{"formula": "LiBaBiS₃", "sg": "Cmcm", "xc": "ML-r2SCAN", "mean electron effective mass [m_e]": 0.37}
{"formula": "Na10EuSn12", "sg": "I-43m", "xc": "ML-r2SCAN", "remark": "without LO-TO splitting", "highest zone-center phonon frequency [cm-1]": 176}
{"formula": "BaTiO₃/K₀.₅Na₀.₅Ta₀.₅Nb₀.₅O₃ heterojunction (substrate: LaScO₃(001))", "xc": "an ML model of a dielectric-dependent hybrid + spin-orbit coupling", "remark": "this method failed a lab check", "electron barrier from the first layer into the second [eV]": -0.05}
{"formula": "6H-SiC (0001) with a TiH₂ overlayer", "xc": "ML-r2SCAN", "interface energy [J/m²]": 0.93}